{"compound": "amorphous Sb22Ge15S42Se21", "method": "ML-r2SCAN+rVV10", "remark": "a learned potential made the glass", "ΔEf [eV/atom]": -0.22}
{"compound": "Cmcm BaPdS2(010) on Fm-3m BaS(100)", "method": "ML-r2SCAN+rVV10", "remark": "this method failed a lab check", "work of interfacial separation [J m⁻²]": 0.50}
{"compound": "Er2CH2", "space_group": "P-3m1", "method": "ML-r2SCAN", "shear modulus G [GPa]": 81}
{"compound": "CaMoF₆", "space_group": "R-3, #148", "method": "ML-r2SCAN+U", "remark": "without LO-TO splitting", "maximum zone-center phonon frequency (no LO-TO splitting) [cm^-1]": 621}